Estimates, from a fitted model

Columns: ML-estimated dielectric constant; ML-estimated fundamental gap [eV]
PbSi0.07Sn0.93O3: 57, 3.2
lead titanium hafnium oxide (PbTi0.22Hf0.78O3): 120, 3.7
Br8Cl3DySi2: 4.8, 4.5
O6SeSr2Zn: 15, 3.8
La2MgO15S3Zn3: 10, 5.8
lanthanum manganese cobalt chloride (La2MnCoCl6): 11, 2.6
yttrium gadolinium oxide (YGdO3): 20, 5.8
Ga(BrO3)3: 7.7, 4.8
Ge0.3Sn0.7O2: 13, 3.9
monoclinic cesium rhenium oxide (Cs5ReO6) (space group #12): 11, 2.4
dysprosium lutetium chromium sulfide (Dy6LuCrS12): 19, 1.6
Ba2TbNbDy0.0045Ce0.0135O6.04: 41, 3.7
Ba2HoNb0.95Ta0.05Ce0.018O6.036: 40, 3.8
hexagonal cerium indium oxide (CeInO3) (space group #185): 16, 2.6
Ba10ZnGe2Ir2O19: 15, 1.1
barium neodymium niobium oxide (Ba3NdNb3O12): 43, 4.0